Estimates, from a fitted model

For each compound: ML-estimated Debye temperature [K]; ML-estimated highest phonon frequency ω_max [wavenumbers]
Nb₂Ti₂Na₂O 311 520
Sr2AgBi0.9Te0.1O6 306 650
ScOBiS₂ 250 530
Fe₃Mn₆As₄P₃ 386 390
Sr₀.₈Ca₀.₂PPd₃ 233 330
Sb₂In₃Se₂ 173 210
Nb₀.₈V₀.₂Ni₂ 399 270
Zn₂TaLi₃O₆ 465 740
Y₀.₁La₀.₉Cu₀.₄Te₂ 213 180
Al0.6In0.4As (F-43m) 312 370
YInS₃ 263 350
Cu₄Nd₃Si₄ 387 350
SrTe₂As₂ 189 200
WScLiO₅ 441 910
Pb₀.₉₂Sn₀.₁Se₀.₉Te₀.₀₈ 177 61
CoGeMo 422 300
CoTe (cobalt(II) telluride) 266 240
InPO 295 590
EuSiAs 266 390
PdTlAl₅Se₁₀ 207 430
CuYGeO 366 450
TaNiAs 319 300
Mn₀.₉Nb₀.₁ 428 320
As₈Ta₄₁ 278 270